Machine-learning estimates, not calculations

Compound	Space group	System	Method	Migration barrier [eV]
Al2O3	#167	Mn(i) diffusion, corundum, neutral	ML-estimated HSE06	2.39